ML-DFT (r2SCAN) predicts that Cu2Au4Zn intermetallic (space group Cmmm) has a plasma frequency of 7.0 eV.

ML-DFT (r2SCAN) predicts that Y8CrSb3Se2S6 (space group Cmmm) has a plasma frequency of 1.9 eV.

ML-DFT (r2SCAN) gives FeIrPt6 intermetallic (space group I4/mmm) a plasma frequency of 5.0 eV.

ML-DFT (r2SCAN) gives Sr9Sc6Ta2NbN18 (space group P-6m2) a plasma frequency of 1.4 eV.

ML-DFT (r2SCAN) gives BaPtAgIn intermetallic (space group P-6m2) a plasma frequency of 4.9 eV.

ML-DFT (r2SCAN) predicts that Mg3HfPd4 intermetallic (space group I4/mmm) has a plasma frequency of 5.6 eV.

ML-DFT (r2SCAN) predicts that MoNi5Mn2 intermetallic (space group Immm) has a plasma frequency of 3.4 eV.

ML-DFT (r2SCAN) predicts that La2Co3Ba5 (space group Ibam) has a plasma frequency of 1.4 eV.

ML-DFT (r2SCAN) gives La3Cu3Zn2 intermetallic (space group Cmcm) a plasma frequency of 2.8 eV.

ML-DFT (r2SCAN) predicts that palladium aluminum silicide (Pd5Al2Si) (space group Pbam) has a plasma frequency of 4.3 eV.

ML-DFT (r2SCAN) gives TiMn2 intermetallic (space group P-3m1) a plasma frequency of 2.9 eV.

ML-DFT (r2SCAN) gives MnBe2GaNi2Pd2 (space group Pm) a plasma frequency of 4.6 eV.

ML-DFT (r2SCAN) gives TbPt2Be2 (space group I4/mmm) a plasma frequency of 5.6 eV.

ML-DFT (r2SCAN) gives Ca2Ir2Pt intermetallic (space group Immm) a plasma frequency of 5.0 eV.

ML-DFT (r2SCAN) gives Ti12ZnCa3 intermetallic (space group P4/mmm) a plasma frequency of 1.8 eV.

ML-r2SCAN+rVV10 gives lanthanum yttrium nickel telluride (LaYNi2Te5) (space group P1) a plasma frequency of 1.5 eV.